| Crystal | Symmetry | Case | Method | Remark | Result |
|---|---|---|---|---|---|
| BaSnO3/Ba0.5Pb0.5ZrO3 on LaScO3(001) | - | - | an ML model of a dielectric-dependent hybrid with spin–orbit coupling | this method failed a lab check | CBM of Ba₀.₅Pb₀.₅ZrO₃ relative to BaSnO₃ 1.91 eV |
| HfThTi6O16 | Cm | - | ML-r²SCAN | - | formation energy -3.47 eV atom⁻¹ |
| K₂MoF₅ | P2₁2₁2₁ | - | ML-r²SCAN+U and HSE06 | - | static relative permittivity 5.99 |
| Ta₃RhAl₂C | Fd3̄m | - | ML-r²SCAN | - | estimated VBM–CBM gap 0.00 eV |
| Mg₂Sc₃N₄ | R3̄m | - | ML-r²SCAN | - | estimated VBM–CBM gap 0.00 eV |
| DyCrCoSi₂ (001) | P4/nmm | - | ML-r²SCAN | - | electron work function 2.82 eV |
| Zr2Si on diamond(110) | - | - | ML-r²SCAN with HSE06 band edges | this method failed a lab check | Schottky barrier height for electrons 4.29 eV |
| amorphous Sb21Ge6Ag36Te37 | - | - | ML-r²SCAN+rVV10 | a learned potential made the glass | density 7.09 g/cc |
| yttrium vanadate (YVO₄) | Pbcn | point defect N_O, in the growth that favours it most | ML-r²SCAN with HSE06 band edges | further charges may be stable | formation energy with the Fermi level at midgap 2.87 eV |
| Re₄Ag₁₂Se₃I₆O₂₆ | P1̄ | - | ML-r²SCAN | - | formation energy -0.74 eV atom⁻¹ |
| Zr₃PbC | Pm3̄m | - | ML-r²SCAN | - | formation energy -0.51 eV atom⁻¹ |
| Se-Si-Ga glass (15 at.% Si and 8 at.% Ga, balance Se) | - | - | ML-r²SCAN+D3 | a learned potential made the glass | ΔEf -0.25 eV atom⁻¹ |
| Sn₂NiPt (001) | Amm2 | - | an ML model of the study of adsorption in HSE06+D4 (starting from r²SCAN's structures) | - | adsorption energy ΔE_H calculated with HSE06+D4 -0.36 eV |
| C₂₈H₂₈N₂O₄ | P1̄ | - | ML-r²SCAN+rVV10 | - | CBM effective mass 6.1 mₑ |
| Te-Se-Ge-Si glass (38 at.% Se, 13 at.% Ge and 7 at.% Si, balance Te) | - | - | an ML model of a learned potential | - | density 4.56 g/cc |
| BaSr₂NiSi₂O₈ | P3̄m1 | barium–strontium anti-site defect pair, charge: 0 | ML-r²SCAN | - | site-exchange energy for two neighboring atoms 0.58 eV |